Estimates, from a fitted model

Columns: ML-estimated forbidden gap [electron-volts]; ML-estimated heat conductivity [W/(cm K)]; ML-estimated static dielectric constant; ML-estimated hardness H [GPa]
Sr3Tm2(AsS4)4 (space group Pbcn) is 2.26, 0.010, 12, 2.04
Sr4TiN4 (space group P-1) is 1.72, 0.022, 16, 5.5
In0.75Rb0.25 is 0.30, 0.012, 34, 1.23
SmTlS2 is 2.03, 0.012, 24, 1.66
CuIn0.6Al0.4Se2 is 1.50, 0.025, 10, 2.58
Al2Bi2Br8Li2S3 is 2.20, 0.0050, 15, 1.01
Ti0.67Zr0.33O2 is 3.49, 0.035, 45, 9.4
Ru(AlP)3 is 1.56, 0.046, 18, 7.2